These calculated values have been blurred a little, so none is exact

α-Al2O3 (R-3c), Ti on Al's site next to interstitial H; approximate HSE06 hybrid DFT; binding energy (positive if they attract) (Ti_Al(-1) + H_i(-1) → Ti_Al–H_i(-2)) 0.47 eV
InGaZnO4 (indium gallium zinc oxide) (P2/m), diffusion of interstitial H, ordered crystalline, q=+1; approximate HSE06 hybrid DFT; migration barrier (along [0 1 0]) 0.13 eV
HfSiO4 (I41/amd), Si on Hf's site next to Si on Hf's site; approximate HSE06 hybrid DFT; transition level above valence band (+3/+2) 0.18 eV
wurtzite GaN (P63mc), Ca on Ga's site next to Mn on Ga's site; approximate HSE06 hybrid DFT; binding energy (positive if they attract) (Ca_Ga(-1) + Mn_Ga(-1) → Ca_Ga–Mn_Ga(-2)) -0.27 eV